Surrogate-model predictions for real and hypothetical materials:

Calculations on antisite Te on the Ga sublattice in indium gallium telluride (InGaTe₃) (No. 9) (at the allowed chemical potentials that minimize its formation energy) with ML-r²SCAN+rVV10 with HSE06 band edges (remark: further charges may be stable) yield a midgap formation energy of 1.16 eV. With ML-RPBE, we obtain for the (010) facet of zinc tungsten oxide (ZnWO₄) (No. 13) a ΔE_ads(OH) at the RPBE level of 2.27 eV. Calculations on B migration by the vacancy mechanism in Sc3ReB7 (Cmcm) (path: the easiest) with ML-r²SCAN on a learned potential's paths yield a diffusion barrier of 2.37 eV. With ML-DFT-HSE06, we obtain for a F dopant on a Se site in thulium silver selenide (TmAgSe₂) (No. 19) (remark: further charges may be stable; 4f levels left out) a (0/-) acceptor level above the valence band of 1.76 eV. With ML-DFT-HSE06, we obtain for CsAgWF6 (P312) a predicted band gap Eg of 2.46 eV. Calculations on a-Hf₂₅.₈Al₃.₄Ge₂.₇Zr₂O₆₆.₁ with ML-r²SCAN+rVV10 (remark: a learned potential made the glass) yield an E of 145 GPa. Calculations on the (100) surface of RbTl5Br6 (C2/m) with ML-r²SCAN+rVV10 yield a surface energy γ of 0.21 J/m2. With ML-r²SCAN+rVV10, we obtain for a bilayer of InGeTe (remark: this method failed a lab check) a work of separation of 0.253 J/m2.